Learned estimates of DFT results (not first-principles results):

When a (111)-oriented surface of TmRuC2 (space group #38) is calculated with ML-RPBE, the adsorption energy of OH by RPBE is -1.53 eV. We ran ML-r2SCAN with HSE06 band edges on the CoGa3–Si(111) interface (remark: this method failed a lab check) and found that its electron barrier is 0.56 eV. We ran ML-DFT-r2SCAN on a (111)-oriented surface of V2RuB2 (space group #65) and found that its surface energy is 2.98 J/m². When a (01-12)-oriented surface of Zn2ScSbO6 (space group #146) is calculated with ML-DFT-r2SCAN, the surface energy is 1.41 J/m².